Within ML-r2SCAN+U shifted to the HSE06 gap, Mg30CoGaO32 (P4/mmm, #123) is found to have a limiting efficiency of a 0.5-micrometre-thick solar cell based on the direct absorption spectrum of 0 %.